Within ML-r2SCAN+rVV10 with HSE06 band edges, the monoclinic tungsten trioxide-structured WO3(010)/Pt(001) interface is found to have a Schottky barrier to the conduction band of 0.14 eV.

Within ML-r²SCAN, the triclinic AlGeO6As(101) surface [P1, No. 1] (from the bulk band edges) is found to have a valence band maximum below the vacuum level of 8.84 eV.

orthorhombic CaTl2I4 [Cmmm, No. 65] was studied in ML-r2SCAN+rVV10, where its valence-band hole effective mass equals 0.64 m_e.

A substitutional Ge impurity at the Sn site in monoclinic SnAl4Se7 [Pc, No. 7] was studied in ML-r2SCAN+rVV10 with HSE06 band edges (remark: further charges may be stable), where its E(1+/0) - E_VBM equals 0.47 eV.

Ni(111)/ML PdS2 was studied in ML-r2SCAN+rVV10 with HSE06 band edges (remark: this method failed a lab check), where its Schottky barrier to the conduction band equals 0.78 eV.

The (10-10) surface of TaVMoIr [P3m1] was studied in ML-GGA-PBEsol, where its vacuum work function equals 4.34 eV.

Within ML-r²SCAN, the hexagonal MnRaS3(10-10) surface [P63/mmc, No. 194] is found to have a surface energy per unit area of 0.31 J m-2.

Within ML-r²SCAN, hexagonal BiHS [P-6m2, No. 187] (at 300 K) is found to have an isotopically pure κ_ph of 3.4 W m-1 K-1.

Within ML-r2SCAN+rVV10, cubic ThNa2At6 [Fm-3m, No. 225] is found to have a valence-band hole effective mass of 1.04 m_e.

Ga0.38Te0.29As0.21Ge0.12 glass was studied in an ML model of a learned potential, where its density equals 5.07 g cm⁻³.

trigonal Be6Mg6Th3Si3N16 [P3121, No. 152] was studied in ML-DD-RSH-CAM with spin-orbit coupling, where its estimated electronic band gap equals 3.70 eV.

orthorhombic NiCa3Si2 [Pnma, No. 62] was studied in ML-r²SCAN, where its ħω_p equals 2.13 eV.

P at a substitutional site in trigonal selenium [P3121, No. 152] was studied in ML-r2SCAN+rVV10 with HSE06 band edges (remark: further charges may be stable), where its E(0/1-) - E_VBM equals 0.54 eV.

monoclinic HoMgCaNaS4 [Pc, No. 7] was studied in ML-r²SCAN, where its low-frequency dielectric constant equals 13.2.

Within ML-HSE, the (110) surface of GdNbO4 [P-1] (from the bulk band edges) is found to have a valence band maximum below the vacuum level of 7.18 eV.

tetragonal Pd9Co7Sb9 [P-4n2, No. 118] was studied in ML-r²SCAN, where its heat of formation equals -0.18 eV/atom.

Zr3Al9V18Zn3Ag2 [P4/mmm] was studied in ML-r²SCAN, where its rigidity modulus equals 63 GPa.

the rhombohedral ordered Mg0.8Zn0.2Te(11-20) surface [R3m, No. 160] was studied in ML-r2SCAN+rVV10, where its surface energy per unit area equals 0.45 J m-2.

a film of P4/nmm SrTiN2(001) on P63/mmc AuSn(10-11) was studied in ML-r2SCAN+rVV10 (remark: this method failed a lab check), where its W_sep equals 1.25 J m-2.

Within ML-r²SCAN, the tetragonal Ca2Pd5Hf(001) surface [I4/mmm, No. 139] is found to have a surface energy per unit area of 0.88 J m-2.

Within ML-r²SCAN, glassy Fe0.38Ni0.37P0.13Al0.12 (remark: a learned potential made the glass) is found to have a per-atom formation energy of -0.22 eV/atom.

Within ML-r²SCAN, Tl3V on amorphous ZrO2 (remark: a learned potential made the glass) is found to have an unrelaxed work of adhesion of 0.58 J m-2.

the orthorhombic AgLa2KS4(010) surface [Cmcm, No. 63] (from the bulk band edges) was studied in ML-HSE, where its valence band maximum below the vacuum level equals 4.07 eV.

Within ML-r2SCAN+U, trigonal Fe2PbLa3O9 [P-3m1, No. 164] is found to have a ħω_p of 1.32 eV.